Estimates for ideal, clean interfaces

## Cu2SnTe3 (010) (Imm2) grown on Dy2O3 (110) (Ia-3)
ML-estimated r2SCAN+rVV10 results
remark: this method failed a lab check: work of separation
work of interfacial separation: 0.48 J/m2

## TbTe (100) (Fm-3m) grown on Ba2ZnN2 (101) (I4/mmm)
ML-estimated r2SCAN+rVV10 results
remark: this method failed a lab check: work of separation
work of interfacial separation: 0.81 J/m2